Machine-learning estimates for materials that may not exist.

With ML-r2SCAN+rVV10, we obtain for Zr(0001) on ZrO2-ended BaZrO3(001) (cubic perovskite structure) (remark: this method failed a lab check) a work of separation of 1.88 J/m2.
Calculations on Be(0001) on In2O3(0001) (corundum structure) with ML-r2SCAN+rVV10 (remark: this method failed a lab check) yield a work of separation of 1.41 J/m2.
With ML-r2SCAN+rVV10 with HSE06 band edges, we obtain for a Li substitutional on Hg (Li_{Hg}) in tetragonal ordered Mg0.25Cd0.25Hg0.5Te (space group I-42m) (remark: further charges may be stable) a (0/−) level relative to the valence band maximum of 0.02 eV.
Calculations on a La substitutional on Ca (La_{Ca}) in monoclinic AgCaPrTe3 (space group P21/m) with ML-hybrid DFT (HSE06) (remark: further charges may be stable; 4f levels left out) yield a (+/0) level relative to the valence band maximum of 1.08 eV.
With ML-r2SCAN+rVV10 with HSE06 band edges, we obtain for RuAl2(001) [Fddd] deposited on La2Zr2O7(110) [Fd-3m], lattice match 2 a valence-band edge of RuAl2 above that of La2Zr2O7 of 3.80 eV.
With ML-r2SCAN+rVV10, we obtain for double-layer WGe2Se4 (remark: this method failed a lab check) a work of separation of 0.325 J/m2.
With ML-DFT-PBEsol, we obtain for Pa3C2As (space group P63/mmc) a bulk elastic modulus of 160 GPa.
With ML-DFT (r2SCAN), we obtain for amorphous Si82Mg10Y8 oxide (remark: a learned potential made the glass) a formation energy E_f of -2.97 eV atom⁻¹.